Output of a DFT surrogate for possibly hypothetical materials (not simulated directly)

Crystal, Symmetry, Case, Functional, Result
Mg7FeGe8As4P12, P1, -, ML-HSE06 hybrid DFT, estimated electronic band gap 1.6 eV
CaSiP2 (010) surface, Fdd2, from the bulk band edges, ML-r2SCAN+rVV10, valence band maximum below the vacuum level 4.6 eV
Sc3GeN2, P-3m1, "N vacancy (Vac_N) diffusion, path: the easiest", ML-r2SCAN on a learned potential's paths, Em 2.9 eV
GdLaP2O8, Pnma, -, ML-r2SCAN+U, CBM effective mass 46 mₑ